Properties predicted by machine learning for materials that may not exist (not first-principles results).

MnO12P3SrTi (Cc), evaluated at temperature T = 300 K / ML-r2SCAN+U / isotopically pure lattice thermal conductivity: 1.37 W/(m K)
Mg6Mn2Te7Se (Pmn21), temperature: 300 / ML-DFT-r2SCAN / mean lattice thermal conductivity with one isotope of each element at 300 K by the Boltzmann equation in r2SCAN: 7.6 W/(m K)
CsRa3TaO6 (R-3c) / ML-DFT-r2SCAN / mean lattice thermal conductivity with one isotope of each element at 300 K by the Boltzmann equation in r2SCAN: 2.01 W/(m K)
As4Ba3Ca3P2 (P-62m), evaluated at temperature T = 300 K / ML-r2SCAN+rVV10 / isotopically pure lattice thermal conductivity: 2.55 W/(m K)
F2Mg (R-3m), temperature: 300 / ML-r2SCAN+rVV10 / mean lattice thermal conductivity with one isotope of each element at 300 K by the Boltzmann equation in r2SCAN: 17.2 W/(m K)
PbBi2O4 (P-4), at 300 K / ML-DFT-r2SCAN / isotopically pure lattice thermal conductivity: 1.07 W/(m K)
S5Tm2Zr (Pnma), temperature: 300 / ML-r2SCAN+rVV10 / mean lattice thermal conductivity with one isotope of each element at 300 K by the Boltzmann equation in r2SCAN: 3.5 W/(m K)
BaCa10Ti2Zn3O18 (P2) / ML-DFT-r2SCAN / mean lattice thermal conductivity with one isotope of each element at 300 K by the Boltzmann equation in r2SCAN: 2.49 W/(m K)